Estimated by a model fitted to DFT

## film of cubic CoSi2(111) on orthorhombic SrSn(010)
ML-r2SCAN+rVV10 results
work of interfacial separation: 1.43 J/m^2

## film of AlB2-type ThNi2(0001) on bcc Na(100)
ML-r2SCAN+rVV10 results
work of interfacial separation: 1.56 J/m^2